Estimated by a model fitted to DFT

According to ML-r2SCAN+rVV10, hexagonal Re(0001) on rhombohedral LaSb5O12(10-14) (remark: this method failed a lab check: work of separation) has a separation work of 2.46 J/m^2.
According to ML-r2SCAN+rVV10, Sr(111)/MoB2(01−12) (rhombohedral MoB2 structure) (remark: this method has passed no lab check, and failed one on pairs that react) has an ideal work of separation (W_sep) of 2.42 J/m^2.
According to ML-r2SCAN+rVV10, P63/mmc Sr(10-11) on Cmc21 WP2(111) has a separation work of 2.42 J/m^2.
According to ML-r2SCAN+rVV10, Pm-3m TiTc(100) on I4/mmm In(110) has a separation work of 3.31 J/m^2.
According to ML-r2SCAN+rVV10, trigonal IrGe4(0001) on trigonal Hf2N2S(0001) (remark: this method failed a lab check: work of separation) has a separation work of 1.74 J/m^2.
At the ML-r2SCAN+rVV10 level, cubic TaC(100) on hexagonal SrP(10-10) (remark: this method failed a lab check: work of separation) shows a separation work of 1.39 J/m^2.
At the ML-r2SCAN+rVV10 level, rutile RuO2(110) on cubic TaIr3(100) shows a separation work of 3.81 J/m^2.
At the ML-r2SCAN+rVV10 level, Pnma GeSe(100) on P63mc CdSe(10-10) shows a separation work of 0.35 J/m^2.